Values estimated by a neural network for known or invented materials (not calculations)

Hf3CoNi2Al3 [No. 189]
functional: ML-r²SCAN
T_lum (film thickness 10 nm): 16.8 %

Ti3V2Ir [Cmmm]
functional: ML-r²SCAN
T_lum (film thickness 10 nm): 18.6 %

Tb2Ge2CuAgAu2 [P-4m2]
functional: ML-r²SCAN
T_lum (film thickness 10 nm): 24.4 %

AgAuIn [No. 129]
functional: ML-r²SCAN
T_lum (film thickness 10 nm): 29.3 %

Ba2Zn4MgSn3 [No. 115]
functional: ML-r²SCAN
T_lum (film thickness 10 nm): 19.2 %

YZrPt4 [No. 216]
functional: ML-r²SCAN
T_lum (film thickness 10 nm): 14.6 %

ScZnGe2 [No. 129]
functional: ML-r²SCAN
T_lum (film thickness 10 nm): 20.8 %

MoB [Pnma]
functional: ML-r²SCAN
T_lum (film thickness 10 nm): 21.4 %

Ti4VPt5 [No. 123]
functional: ML-r²SCAN
T_lum (film thickness 10 nm): 19.3 %

Sr2Fe4Ga3Si [P-4m2]
functional: ML-r²SCAN
T_lum (film thickness 10 nm): 29.2 %

La6Ta9Zn7Co13 [No. 105]
functional: ML-r²SCAN
T_lum (film thickness 10 nm): 18.8 %

Mg2Ni2AgCu5 [No. 127]
functional: ML-r²SCAN
T_lum (film thickness 10 nm): 26.9 %